Machine-learning estimates, not calculations

With ML-HSE06, we obtain for a single Zr atom replacing B in the first coordination shell of Ti substituting for B in h-BN (space group P63/mmc) a complex binding energy for total charge 0 of 1.37 eV.

Calculations on Fe on the Al site paired with Li on the Al site in α-Al2O3 with estimated HSE06 yield a complex binding energy for total charge -3 of -0.83 eV.

With surrogate HSE06, we obtain for substitutional Sn on the Si site directly beside the C vacancy in 3C-SiC a binding energy for E_F pinned at the valence band's top of 1.22 eV.

Calculations on the nearest-neighbour pair of one F atom in place of a host S atom and Fe at a site normally held by Mo in molybdenite (MoS2) (space group P63/mmc) with ML-estimated HSE06 (remark: shallow levels aren't counted) yield a ε(+1/0) referenced to the valence band edge of 0.55 eV.